## amorphous Fe–Co–B (81 at.% Fe, 7 at.% Co and 12 at.% B)
ML-DFT-r2SCAN results
remark: a learned potential made the glass
density: 7.55 g/cc

## amorphous Si73Zr19B8 oxide
ML-r2SCAN+rVV10 results
remark: a learned potential made the glass
density: 2.70 g/cc

## amorphous Ge58Zr42 oxide
ML-r2SCAN+rVV10 results
remark: a learned potential made the glass
density: 4.63 g/cc

## amorphous Hf0.65Zr0.25Y0.07Si0.03Ox
ML-r2SCAN+rVV10 results
remark: a learned potential made the glass
density: 8.02 g/cc